Estimated by a model fitted to DFT

{"formula": "cubic LaPb3 (110) grown on cubic MgTe2 (110)", "xc": "surrogate r2SCAN+rVV10", "remark": "this method failed a lab check: work of separation", "ideal work of separation [J/m2]": 1.4}
{"formula": "tetragonal Hf3Te2 (001) grown on monoclinic Li3TaO4 (001)", "xc": "surrogate r2SCAN+rVV10", "remark": "this method failed a lab check: work of separation", "ideal work of separation [J/m2]": 0.34}
{"formula": "orthorhombic AlGaN2 (100) [wurtzite (11-20)] grown on rhombohedral Ba3W2O9 (11-20)", "xc": "surrogate r2SCAN+rVV10", "ideal work of separation [J/m2]": 0.82}
{"formula": "Pm-3m SrMg(110) on P-6m2 ZrTe(10-11)", "xc": "surrogate r2SCAN+rVV10", "ideal work of separation [J/m2]": 1.46}